Estimated by a model fitted to DFT

With surrogate HSE06, we obtain for diffusion of O-site Te via O vacancies in In$_2$O$_3$ (Ia$\bar{3}$) (bixbyite, 2+ charge state) a migration barrier of 2.59 eV.